## La2MgAl4Ga3 [P-4m2]
ML-DFT (r2SCAN) results
reflectance (dip in reflectance): 56.7 %

## Ca2Mg14Al2Ga8Au7 [P4/mmm]
ML-DFT (r2SCAN) results
reflectance (dip in reflectance): 60.1 %

## NaCaPd6 [P63/mmc]
ML-DFT (r2SCAN) results
reflectance (dip in reflectance): 50.3 %

## Ba2Au6InP [R-3m]
ML-DFT (r2SCAN) results
reflectance (dip in reflectance): 44.8 %

## La6ScSe8 [Fm-3m]
ML-r2SCAN+rVV10 results
reflectance (dip in reflectance): 8.2 %

## C4NiPt5 [P4/mmm]
ML-DFT (r2SCAN) results
reflectance (dip in reflectance): 50.7 %

## TmNi2P2 [I4/mmm]
ML-DFT (r2SCAN) results
reflectance (dip in reflectance): 41.2 %

## ZrTaSn [P4/nmm]
ML-DFT (r2SCAN) results
reflectance (dip in reflectance): 46.3 %

## Sr2PdAl6 [P21/c]
ML-DFT (r2SCAN) results
reflectance (dip in reflectance): 55.6 %

## SrLaAlGe3 [Pmc21]
ML-DFT (r2SCAN) results
reflectance (dip in reflectance): 43.2 %

## ScY4Ga5 [P4/mmm]
ML-DFT (r2SCAN) results
reflectance (dip in reflectance): 57.3 %

## Y6P2TeS3 [C2/m]
ML-DFT (r2SCAN) results
reflectance (dip in reflectance): 13.0 %

## Ti2Co3AuS6 [P4/nmm]
ML-DFT (r2SCAN) results
reflectance (dip in reflectance): 35.6 %

## Sr5Al2In3Cu3Pd4 [P-3m1]
ML-DFT (r2SCAN) results
reflectance (dip in reflectance): 42.0 %

## InGeSi [C2/m]
ML-DFT (r2SCAN) results
reflectance (dip in reflectance): 48.9 %

## Mo4SiN2Bi [P-6m2]
ML-DFT (r2SCAN) results
reflectance (dip in reflectance): 51.7 %